These calculated values have been blurred a little, so none is exact

| formula | space group | case | functional | remark | result |
|---|---|---|---|---|---|
| GaN | P63mc | migration of interstitial platinum, wurtzite, charge 0 | approximate r2SCAN | - | rate-limiting migration barrier (within the (0 0 1) plane) 0.79 eV |
| Hf0.5Zr0.5O2 in hafnia's polar orthorhombic form, with Hf and Zr in alternate (001) planes | - | complex of a Mg_Hf substitution and yttrium at a zirconium site | approximate HSE06 | the host may rearrange around Mg_Hf(0) | binding energy associated with Mg_Hf(0) + Y_Zr(-1) → Mg_Hf–Y_Zr(-1) 0.32 eV |